Surrogate-model predictions

cubic Rb2TeCl6(111) with a tetragonal Ni2B(110) overlayer / ML-r2SCAN+rVV10 (remark: this method failed a lab check: work of separation) / work of interfacial separation 1.2 J/m^2